Surrogate-model predictions

## Pm-3m TlBr(110) on I41/a SrZnF4(001)
ML-predicted r2SCAN+rVV10 results
work of separation W_sep: 0.46 J/m2